junction between SrHf₀.₅Ge₀.₅O₃ and K₀.₅Ag₀.₅Ta₀.₅Nb₀.₅O₃, coherently strained to (001)-oriented SrZr₀.₅Hf₀.₅O₃; an ML model of a dielectric-dependent hybrid + spin-orbit coupling (remark: this method failed a lab check); ΔEv (first layer relative to the second layer): -0.67 eV